Machine-learning estimates, not calculations

[ML-r2SCAN+rVV10] β-Co(111)/cubic NbO(100) interface: work of separation W_sep = 4.44 J m⁻²
[ML-r2SCAN+rVV10] hexagonal Zr5Ge3(10-10)/L12 NbRh3(110) interface: work of separation W_sep = 4.82 J m⁻²
[ML-r2SCAN+rVV10] cubic SrMg(110)/tetragonal Sn(110) interface: work of separation W_sep = 1.6 J m⁻²
[ML-r2SCAN+rVV10] Fd-3m LiGa(110) on Fm-3m Cu(110): work of separation W_sep = 2.65 J m⁻²
[ML-r2SCAN+rVV10] tetragonal Co2B(110)/tetragonal AgLaOS(001) interface (remark: this method failed a lab check: work of separation): work of separation W_sep = 2.61 J m⁻²
[ML-r2SCAN+rVV10] hexagonal Ti3Se4(10-10)/cubic Ge(110) interface (remark: this method failed a lab check: work of separation): work of separation W_sep = 1.45 J m⁻²
[ML-r2SCAN+rVV10] cubic Mo3Si(100)/cubic Cu3NbS4(100) interface (remark: this method failed a lab check: work of separation): work of separation W_sep = 1.96 J m⁻²
[ML-r2SCAN+rVV10] hexagonal TaB2(0001)/cubic LaPt2(111) interface: work of separation W_sep = 3.74 J m⁻²
[ML-r2SCAN+rVV10] Al(001)–MgF2(110) interface (remark: this method failed a lab check: a work of adhesion's change between two substrates): work of separation W_sep = 0.41 J m⁻²
[ML-r2SCAN+rVV10] body-centered cubic Na(100)/cubic CdS(100) interface (remark: this method failed a lab check: work of separation): work of separation W_sep = 1.64 J m⁻²
[ML-r2SCAN+rVV10] Fm-3m ScAs(100) on I41/amd TaBO4(110) (remark: this method failed a lab check: work of separation): work of separation W_sep = 0.74 J m⁻²
[ML-r2SCAN+rVV10] tetragonal K2UO4(001)/trigonal BaMg2As2(10-11) interface: work of separation W_sep = 0.71 J m⁻²